{"formula": "Li2U2O7", "sg": "C2/m", "xc": "ML-DFT (r2SCAN)", "predicted electronic band gap [eV]": 2.04}
{"formula": "BaInBi4", "sg": "Immm", "xc": "ML-DFT (r2SCAN)", "predicted electronic band gap [eV]": 0.00}
{"formula": "K2BeSnSe4", "sg": "P2_1/c", "xc": "ML-r2SCAN+rVV10", "predicted electronic band gap [eV]": 2.10}
{"formula": "Lu5Pd2Sb", "sg": "Cm", "xc": "ML-DFT (r2SCAN)", "predicted electronic band gap [eV]": 0.00}